# Learned estimates of DFT results for materials that may not exist (not calculations)

| compound | functional | remark | unrelaxed work of separation [J/m²] |
|---|---|---|---|
| crystalline W3YC4 on amorphous Al2O3 with 2 O/nm² between them | ML-DFT (r2SCAN) | a learned potential made the glass | 2.64 |